Surrogate-model predictions

| Crystal | Method | Remark | Work of separation W_sep [J/m²] |
|---|---|---|---|
| Pm-3m CoGa(110) on Pnma Sn2S3(001) | ML-r2SCAN+rVV10 | this method failed a lab check: work of separation | 0.72 |